Properties predicted by machine learning for possibly hypothetical materials (not calculations).

According to ML-r2SCAN meta-GGA, MnCoIn₅ (space group P4/mmm, #123) has an electrical resistivity at 300 K of 19 μΩ·cm.

According to ML-PBEsol+SOC, Sn2TeSe3 (space group Pmn21) has an electrical resistivity at 300 K of 84 μΩ·cm.

According to ML-DFT (PBEsol), Li2Y6In7 (space group R-3m) has an electrical resistivity at 300 K of 56 μΩ·cm.

At the ML-r2SCAN meta-GGA level, Th₂Cu₇Al₃ (space group P2/m, #10) shows an electrical resistivity at 300 K of 23 μΩ·cm.

At the ML-r2SCAN meta-GGA level, In₄Cu₉Pd₈Au₁₁ (space group P-31m, #162) shows an electrical resistivity at 300 K of 7 μΩ·cm.

According to ML-r2SCAN meta-GGA, MnCo₄Zn₂ (space group Cmmm, #65) has an electrical resistivity at 300 K of 11 μΩ·cm.

At the ML-r2SCAN meta-GGA level, In6Te2Se2S (space group I4/mmm) shows an electrical resistivity at 300 K of 57 μΩ·cm.

At the ML-r2SCAN meta-GGA level, Sr₅Cd₃CuPd₂ (space group Imma, #74) shows an electrical resistivity at 300 K of 36 μΩ·cm.